compound, symmetry, system, functional, remark, ΔH_f (E_F = E_VBM + E_g/2) [eV]
calcium hafnium oxide (Ca₂HfO₄), I4/mmm, "missing Ca atom (v_{Ca}), under the most favorable growth conditions for the defect", ML-r2SCAN with HSE06 band edges, further charges may be stable, -0.13